Crystal  Theory  Remark  Work per unit area to separate the interface into two free surfaces [J m-2]
P21/c La2SiO5(010) on P42/mnm MgF2(100)  ML-r2SCAN+rVV10  this method failed a lab check  0.87
P63/mmc AuSn(0001) on Pnma PbBr2(100), fit 4  ML-r2SCAN+rVV10  this method failed a lab check  0.48
Fm-3m NbN(100) on C2/m Sb2AsS2(20-1)  ML-r2SCAN+rVV10  this method failed a lab check  0.89
Re(0001) (P6$_3$/mmc)/ZnS(110) (F$\bar{4}$3m) stack  ML-r2SCAN+rVV10  this method failed a lab check  1.84
Hf(10$\bar{1}$1) (P6$_3$/mmc)/CoGe$_2$(110) (Cmce) stack  ML-r2SCAN+rVV10  this method failed a lab check  4.07
NaH(100) (Fm$\bar{3}$m)/Na$_2$Te(110) (Fm$\bar{3}$m) stack  ML-r2SCAN+rVV10  this method failed a lab check  0.25
Pnma PrScO3(001) on Pm-3m SrTiO3(110)  ML-r2SCAN+rVV10  this method failed a lab check  3.09
Fm-3m PbS(110) on R-3m BaSiF6(11-20)  ML-r2SCAN+rVV10  this method failed a lab check  0.32
MgTe$_2$(100) (Pa$\bar{3}$)/CuInSe$_2$(101) (I$\bar{4}$2d) stack, lattice match 2  ML-r2SCAN+rVV10  this method failed a lab check  0.46
LiH(100) (Fm$\bar{3}$m)/MgO(100) (Fm$\bar{3}$m) stack  ML-r2SCAN+rVV10  this method failed a lab check  0.66
TbZn(100) (Pm$\bar{3}$m)/CaGeN$_2$(100) (I$\bar{4}$2d) stack  ML-r2SCAN+rVV10  this method failed a lab check  3.29
P42/mnm MgF2(110) on P-3m1 SrMg2N2(10-11)  ML-r2SCAN+rVV10  this method failed a lab check  0.59